Machine-learning estimates, not calculations

Formula; Method; Work of separation [J/m²]
monoclinic Hf2Te(001) deposited on tetragonal Nb5Te4(110); surrogate r²SCAN+rVV10; 1.4